Surrogate-model predictions

At the ML-predicted r2SCAN+rVV10 level, a film of Ni₃P(100) on Ta₂Si(211) shows a work of separation of 4.32 J m-2.
According to ML-predicted r2SCAN+rVV10, a film of YIr₂(110) on Cu₃TaS₄(110) (remark: this method failed a lab check: work of separation) has a work of separation of 2.24 J m-2.
According to ML-predicted r2SCAN+rVV10, a film of NiSi(001) on monoclinic MoO₂(100) has a work of separation of 1.92 J m-2.
At the ML-predicted r2SCAN+rVV10 level, a film of Sr₃SnO(100) on ZrB₂(112̄0) shows a work of separation of 1.95 J m-2.
At the ML-predicted r2SCAN+rVV10 level, a film of CaAgAs(101̄0) on Bi₂Se₃(0001) shows a work of separation of 0.72 J m-2.
According to ML-predicted r2SCAN+rVV10, a film of Nb₂O₅(100) on InGaN₂(010) [wurtzite (10-10)] has a work of separation of 1.19 J m-2.
According to ML-predicted r2SCAN+rVV10, a film of LaMg₃(110) on SrPd₂(110) has a work of separation of 2.51 J m-2.
At the ML-predicted r2SCAN+rVV10 level, a film of NbRh₃(110) on AlGaAs₂(001) [zincblende (100)] (remark: this method failed a lab check: work of separation) shows a work of separation of 3.16 J m-2.
At the ML-predicted r2SCAN+rVV10 level, a film of Sc₂O₂S(0001) on Ba₂PbO₄(001) shows a work of separation of 1.02 J m-2.
According to ML-predicted r2SCAN+rVV10, a film of LaRu₂(110) on Sr₂GeSe₄(010) (remark: this method failed a lab check: work of separation) has a work of separation of 1.36 J m-2.
According to ML-predicted r2SCAN+rVV10, a film of Ta₂Ni(110) on Hf₂Si(101) has a work of separation of 4.56 J m-2.
At the ML-predicted r2SCAN+rVV10 level, a film of AlGaN₂(110) [wurtzite (10-10)] on Ba₄Ta₂O₉(0001) shows a work of separation of 1.38 J m-2.
At the ML-predicted r2SCAN+rVV10 level, P63/mmc CuS(0001) on I-42d ZnCN2(110) (remark: this method failed a lab check: work of separation) shows a work of separation of 0.6 J m-2.
At the ML-predicted r2SCAN+rVV10 level, Cmcm VB(010) on Fd-3m MgRh2O4(110) (remark: this method failed a lab check: work of separation) shows a work of separation of 4.63 J m-2.
According to ML-predicted r2SCAN+rVV10, Y(0001) on B-ended TaB2(0001) (aluminium diboride structure) (remark: this method has passed no lab check, and failed one on pairs that react) has a work of separation of 4.33 J m-2.
At the ML-predicted r2SCAN+rVV10 level, a film of HfW₂(110) on Ti₂AlC(0001) shows a work of separation of 4.41 J m-2.
According to ML-predicted r2SCAN+rVV10, a film of Ti₅Al₂C₃(0001) on Cs₂O(101̄4) (remark: this method failed a lab check: work of separation) has a work of separation of 2.06 J m-2.
At the ML-predicted r2SCAN+rVV10 level, CuAu(101) on Sr2TiO4(001) (K2NiF4 structure) (remark: this method failed a lab check: a work of adhesion's change between two substrates) shows a work of separation of 0.89 J m-2.
At the ML-predicted r2SCAN+rVV10 level, a film of Ni(100) on TiO(201̄) shows a work of separation of 3.59 J m-2.
At the ML-predicted r2SCAN+rVV10 level, a film of Zr₅Te₄(100) on TiIr₃(110) shows a work of separation of 3.69 J m-2.
At the ML-predicted r2SCAN+rVV10 level, an Ir(111)/NiGe(011) stack (remark: this method has passed no lab check, and failed one on pairs that react) shows a work of separation of 3.11 J m-2.
According to ML-predicted r2SCAN+rVV10, a film of La₁₀Si₈O₃(101̄0) on GaF₃(011̄2) (remark: this method failed a lab check: work of separation) has a work of separation of 1.72 J m-2.
According to ML-predicted r2SCAN+rVV10, a film of Mo₃Al₂C(110) on TiAl(101) has a work of separation of 3.7 J m-2.
At the ML-predicted r2SCAN+rVV10 level, a film of HfW₂(110) on InP(110) (remark: this method failed a lab check: work of separation) shows a work of separation of 3.18 J m-2.